1. P4/nmm SrTiN2(001) on P63/mmc Na3As(10-10), fit 2: ML-r2SCAN+rVV10 with HSE06 band edges valence offset (film less substrate) -0.23 eV
2. amorphous Si67Y19Zn14 oxynitride with 37% N: ML-HSE06 (remark: a learned potential made the glass) predicted gap with tail states 4.28 eV
3. Tm<sub>2</sub>Pd<sub>2</sub>Ag (Immm): ML-r2SCAN plasma frequency 4.26 eV
4. AgZn<sub>2</sub>AlTe<sub>4</sub> (P-1), at 300 K: ML-r2SCAN+rVV10 isotopically pure lattice thermal conductivity 2.97 W/(m K)